1. amorphous As27Sb16Te8Se29S20: an ML model of a learned potential density 4.39 g/cm³
2. ordered In0.5Ga0.5P (#115), substitutional magnesium impurity at the indium site (Mg_In): an ML model of the study of a defect (r²SCAN, against HSE06's band edges) (remark: further charges may be stable) defect's formation energy in mid-gap, under the growth that favours it 0.27 eV